Within ML-r2SCAN meta-GGA, HfSiO4 covered by AuZr (remark: a learned potential made the glass) is found to have a work of separation with slabs frozen at the interface geometry of 1.86 J m⁻².

rhombohedral Ti4Ru (#166) was studied in ML-r²SCAN, from the Fermi surface, where its mean plasma frequency equals 3.36 eV.

amorphous Ge40Sb18Te42 (at.%) was studied in ML-HSE06 hybrid DFT (remark: a learned potential made the glass), where its estimated E_g excluding tail states equals 1.20 eV.

Within ML-r²SCAN+D4, tetragonal Li4TeO5 (#87) is found to have a total (electronic + ionic) dielectric constant of 14.0.